Predictions of a model fitted to DFT.

Calculations on a Sb substitutional on S (Sb_S) in SrS (Fm-3m) with ML-r2SCAN+rVV10 with HSE06 band edges (remark: further charges may be stable) yield a transition level above valence band (+1/0) of 0.79 eV. Calculations on a neutral Y vacancy (V_Y) in Y4ZrAl5 (P4/mmm) (Y-rich) with ML-r2SCAN meta-GGA yield a defect formation energy of 1.65 eV.